Rough figures, taken from calculations and perturbed at random

- alpha-Al2O3 (R-3c), Ca on Al's site next to interstitial Cu: approximate HSE06 E_bind for Ca_{Al}^-1 + Cu_{i}^+1 ⇌ (Ca_{Al}–Cu_{i})^0 (> 0 is attractive) 0.53 eV
- monoclinic hafnium dioxide (P21/c, monoclinic), Sc-Al pair (Sc_{Hf}–Al_{Hf}): approximate HSE06 (remark: the host may rearrange around Al_Hf–Sc_Hf(0); the host may rearrange around Al_Hf(+1); the host may rearrange around Sc_Hf(+1)) E_bind for Fermi level at the host's own trapped hole's level (> 0 is attractive) 1.08 eV
- wurtzite GaN (P63mc), As on N's site next to Si on Ga's site: approximate HSE06 E_bind for neutral pair from neutral constituents (> 0 is attractive) -0.78 eV
- bixbyite In2O3 (Ia-3), F on O's site next to interstitial F: approximate HSE06 (remark: F_i can rearrange into a lower defect) E_bind for F_{O}^+1 + F_{i}^-1 ⇌ (F_{O}–F_{i})^0 (> 0 is attractive) 1.03 eV
- beta-Ga2O3 (C2/m), C on O's site next to Fe on Ga's site: approximate HSE06 E_bind for C_{O}^+3 + Fe_{Ga}^0 ⇌ (C_{O}–Fe_{Ga})^+3 (> 0 is attractive) 0.55 eV
- monoclinic hafnium zirconate (HfZrO4) (Pc, monoclinic), H-Sr pair (H_{i}–Sr_{Hf}), compositionally ordered alloy: approximate HSE06 E_bind for neutral pair from neutral constituents (> 0 is attractive) 3.63 eV